Estimated by a model fitted to DFT

{"formula": "tetragonal BaSrTi2O6(110) [perovskite (100)] on orthorhombic AgCuS(010)", "xc": "estimated r2SCAN+rVV10", "ideal work of separation (W_sep) [J m⁻²]": 0.5}
{"formula": "Im-3m Na(100) on Fd-3m MgCu2(110)", "xc": "estimated r2SCAN+rVV10", "ideal work of separation (W_sep) [J m⁻²]": 1.3}